# Surrogate-model predictions for materials that may not exist

At the ML-r2SCAN with HSE06 band edges level, a manganese antimonide/AlGaAs2(001) stack (remark: this method failed a lab check) shows an electron barrier of 0.95 eV.
According to ML-r2SCAN+rVV10, the (010) surface of HfYTe (Immm, #71) has a work function of 3.47 eV.
According to ML-r2SCAN meta-GGA, CuPbF4 (P-1) (remark: without LO-TO splitting) has a highest zone-center phonon of 496 cm-1.
According to ML-r2SCAN+U, Ba2NiF6 (P-3m1) has a bulk modulus of 78 GPa.